Approximate values from a learned model for possibly hypothetical materials (not first-principles results)

ML-r²SCAN+U run on CoMnAs2O6 (C2/c, No. 15), at T = 300 K finished: percentage contribution of tunneling to thermal conductivity = 13
ML-r²SCAN+rVV10 run on AgNaLu2Te4 (I-42m, No. 121), at T = 300 K finished: percentage contribution of tunneling to thermal conductivity = 11
ML-DFT-r2SCAN run on MgNb2O6 (Cmmm, No. 65), at T = 300 K finished: percentage contribution of tunneling to thermal conductivity = 10
ML-DFT-r2SCAN run on Zn2GeSiSb4 (I-4, No. 82), at T = 300 K finished: percentage contribution of tunneling to thermal conductivity = 0
ML-DFT-r2SCAN run on VO2F (Cc, No. 9), at T = 300 K finished: percentage contribution of tunneling to thermal conductivity = 11
ML-DFT-r2SCAN run on Li2TeO4 (Pbcn, No. 60), at T = 300 K finished: percentage contribution of tunneling to thermal conductivity = 16
ML-DFT-r2SCAN run on BaTiGe2O7 (C2), at 300 K finished: percentage contribution of tunneling to thermal conductivity = 11
ML-r²SCAN+U run on ScMn5Fe2P8O32 (I-4m2, No. 119), at T = 300 K finished: percentage contribution of tunneling to thermal conductivity = 39